# Values estimated by a neural network for materials that may not exist (not simulated directly)

We ran ML-r2SCAN+U and HSE06 on rhombohedral In<sub>2</sub>GaCrO<sub>6</sub> [R3] and found that its electronic polarizability volume is 14 Å³ per formula unit.